Estimates for ideal, clean interfaces

Compound	Theory	Remark	Work of separation [J/m²]
AgMg (110)/C (111) (diamond structure) interface	ML-r2SCAN+rVV10	this method failed its lab check	1